Machine-learning estimates, not calculations

Fm-3m Ca(110) on I4/mcm Pt3Ge(101) was studied in surrogate r2SCAN+rVV10, where its ideal work of separation equals 3.2 J m⁻².